Properties predicted by machine learning for materials that may not exist (not simulated directly).

When amorphous Zr54Ta17Ti15Al14 oxide is calculated with ML-r2SCAN with HSE06's shift (remark: a learned potential made the glass; this method failed a lab check), the predicted Tauc gap is 4.49 eV.

When amorphous Hf82Pb10Zr8 oxide is calculated with ML-r2SCAN with HSE06's shift (remark: a learned potential made the glass; this method failed a lab check), the predicted Tauc gap is 4.59 eV.

When Al21.8Y19.4O52.9N5.9 glass is calculated with ML-r2SCAN with HSE06's shift (remark: a learned potential made the glass; this method failed a lab check), the predicted Tauc gap is 4.70 eV.

We ran ML-r2SCAN with HSE06's shift on amorphous Al78B11Si11 oxide (remark: a learned potential made the glass; this method failed a lab check) and found that its predicted Tauc gap is 5.92 eV.

When germanium-arsenic-sulfur glass (48 at.% Ge, 25 at.% As and 27 at.% S) is calculated with ML-r2SCAN with HSE06's shift (remark: a learned potential made the glass; this method failed a lab check), the predicted Tauc gap is 0.59 eV.

We ran ML-r2SCAN with HSE06's shift on Ti15.1Bi13.4Ge4.6Nb2.1O64.8 glass (remark: a learned potential made the glass; this method failed a lab check) and found that its predicted Tauc gap is 3.78 eV.

We ran ML-r2SCAN with HSE06's shift on germanium-arsenic-selenium glass (38 at.% Ge, 9 at.% As and 53 at.% Se) (remark: a learned potential made the glass; this method failed a lab check) and found that its predicted Tauc gap is 1.17 eV.

We ran ML-r2SCAN with HSE06's shift on amorphous Ge40Se57Te3 (remark: a learned potential made the glass; this method failed a lab check) and found that its predicted Tauc gap is 1.23 eV.

When germanium-arsenic-antimony glass (20 at.% Ge, 56 at.% As and 24 at.% Sb) is calculated with ML-r2SCAN with HSE06's shift (remark: a learned potential made the glass; this method failed a lab check), the predicted Tauc gap is 0.46 eV.

When Si22.8Al17.9O33.2N26.1 glass is calculated with ML-r2SCAN with HSE06's shift (remark: a learned potential made the glass; this method failed a lab check), the predicted Tauc gap is 5.18 eV.

When amorphous Hf57P32Al11 oxide is calculated with ML-r2SCAN with HSE06's shift (remark: a learned potential made the glass; this method failed a lab check), the predicted Tauc gap is 5.99 eV.

We ran ML-r2SCAN with HSE06's shift on B23.5Si7.4Ti3.7Hf2.6O62.8 glass (remark: a learned potential made the glass; this method failed a lab check) and found that its predicted Tauc gap is 4.92 eV.

When amorphous La68Mo23Ge9 oxide is calculated with ML-r2SCAN with HSE06's shift (remark: a learned potential made the glass; this method failed a lab check), the predicted Tauc gap is 4.13 eV.

When amorphous Co72La10Y10Al8 oxide is calculated with ML-r2SCAN with HSE06's shift (remark: a learned potential made the glass; this method failed a lab check), the predicted Tauc gap is 3.88 eV.

We ran ML-r2SCAN with HSE06's shift on Ta17.5Bi8.3Y7.3O67 glass (remark: a learned potential made the glass; this method failed a lab check) and found that its predicted Tauc gap is 4.26 eV.

When Si26.6Ca4.9Ge3.5O65 glass is calculated with ML-r2SCAN with HSE06's shift (remark: a learned potential made the glass; this method failed a lab check), the predicted Tauc gap is 6.13 eV.

We ran ML-r2SCAN with HSE06's shift on Lu34Sr7.5O58.5 glass (remark: a learned potential made the glass; this method failed a lab check) and found that its predicted Tauc gap is 4.77 eV.

We ran ML-r2SCAN with HSE06's shift on amorphous Pt52Mg43Si5 oxide (remark: a learned potential made the glass; this method failed a lab check) and found that its predicted Tauc gap is 3.91 eV.

We ran ML-r2SCAN with HSE06's shift on Zr22.2Ba12.2Nb2.6O63 glass (remark: a learned potential made the glass; this method failed a lab check) and found that its predicted Tauc gap is 4.99 eV.

We ran ML-r2SCAN with HSE06's shift on amorphous Si45Hf44Lu11 oxide (remark: a learned potential made the glass; this method failed a lab check) and found that its predicted Tauc gap is 5.97 eV.

When amorphous Zn62Si38 oxide is calculated with ML-r2SCAN with HSE06's shift (remark: a learned potential made the glass; this method failed a lab check), the predicted Tauc gap is 3.67 eV.

We ran ML-r2SCAN with HSE06's shift on Ti0.62Si0.3B0.08O1.47N0.32 glass (remark: a learned potential made the glass; this method failed a lab check) and found that its predicted Tauc gap is 3.64 eV.

We ran ML-r2SCAN with HSE06's shift on amorphous Mo39Ca31Hf30 oxide (remark: a learned potential made the glass; this method failed a lab check) and found that its predicted Tauc gap is 4.19 eV.

We ran ML-r2SCAN with HSE06's shift on silicon-arsenic-selenium glass (28 at.% Si, 21 at.% As and 51 at.% Se) (remark: a learned potential made the glass; this method failed a lab check) and found that its predicted Tauc gap is 2.07 eV.

When amorphous Si78Y22 oxide is calculated with ML-r2SCAN with HSE06's shift (remark: a learned potential made the glass; this method failed a lab check), the predicted Tauc gap is 6.62 eV.

We ran ML-r2SCAN with HSE06's shift on amorphous Y73Hf10Ta9La8 oxide (remark: a learned potential made the glass; this method failed a lab check) and found that its predicted Tauc gap is 5.18 eV.

We ran ML-r2SCAN with HSE06's shift on amorphous Si9Ge14Sb3Se74 (remark: a learned potential made the glass; this method failed a lab check) and found that its predicted Tauc gap is 1.72 eV.

We ran ML-r2SCAN with HSE06's shift on amorphous Si50Al40H10 oxynitride with 24% N (remark: a learned potential made the glass; this method failed a lab check) and found that its predicted Tauc gap is 5.60 eV.

When Si31.7Pb2.4O65.9 glass is calculated with ML-r2SCAN with HSE06's shift (remark: a learned potential made the glass; this method failed a lab check), the predicted Tauc gap is 5.87 eV.

When (Hf0.68Ti0.25Si0.07)O2 glass is calculated with ML-r2SCAN with HSE06's shift (remark: a learned potential made the glass; this method failed a lab check), the predicted Tauc gap is 4.33 eV.

We ran ML-r2SCAN with HSE06's shift on Mg22Hf18.7O59.3 glass (remark: a learned potential made the glass; this method failed a lab check) and found that its predicted Tauc gap is 5.52 eV.

We ran ML-r2SCAN with HSE06's shift on Hf16.2Zr7.5Ta5.5Si3.2O67.6 glass (remark: a learned potential made the glass; this method failed a lab check) and found that its predicted Tauc gap is 5.06 eV.